# Predictions of a model fitted to DFT for materials that may not exist

Within ML-hybrid DFT (HSE06), MgGa3GeN5 in P-42m, tetragonal is found to have an estimated band-gap energy of 3.0 eV.
Within ML-r2SCAN+U, Ti3Ga2Fe3O16 in P-31m, trigonal is found to have an estimated band-gap energy of 0.0 eV.